Estimated by a model fitted to DFT

Task: estimate the estimated r2SCAN+rVV10 result for a film of RbF(100) (Fm3̄m) on Rb₃AuO(110) (Pm3̄m).
Answer: interface separation energy 0.19 J/m^2